Estimates, from a fitted model

Columns: ML-estimated band gap [eV]; ML-estimated melting point [kelvin]; ML-estimated bulk modulus [GPa]; ML-estimated volume per atom [Å³]
Ca3Si0.4Ge0.6O | 0.8 1800 67 21
AgIn3As2Se2 | 0.50 1200 51 27
Cu0.92Tl0.08AsSe | 0.9 830 52 21
La2Ga0.33SbS4.4Se0.6 | 1.7 1400 53 24
Nd3Se2NO11 | 4.1 1300 84 14.3
PbNb2V2S11 | 0.72 1200 38.1 21
YbDyO3 | 4.4 2700 156 13.6
C2/m Al0.5Bi1.5Te5 | 0.32 800 32.3 33
SrLaCuTe3 | 1.5 1400 38.4 31
Li2Te4W4O25 | 3.5 1200 87 12.1
Co3Y2(PSe4)4 | 1.4 1000 31.8 24
Li2CuBr4 | 2.0 620 19.6 24
Tb2CdInAgSe6 | 1.6 1400 54 26
In2PbSe4 | 1.2 1100 41.6 27
GdCo0.1Mn0.9O3 | 1.3 2000 173 11.7
Tl2SnTe3 | 0.34 810 19.4 33
In0.99Cd0.01Sb0.99Te0.01 | 0.29 790 46.6 34
K3Sr4Ga3Ge2Se14 | 2.5 1100 25.8 28
Sr8.007Ge2.0021Sn0.0409Bi7.949Se24 | 0.71 1200 41.0 28
Ca2YCrO6 | 1.3 2000 124 12.9
InSeCl | 2.7 910 23.7 27
Cs6Cd3Ge10S25 | 3.2 970 20.6 28
Cd3Te2Mo0.75Fe0.25O10 | 3.3 1100 63 14.7
K1.94Rb0.06SrGeS4 | 3.7 1300 26.7 26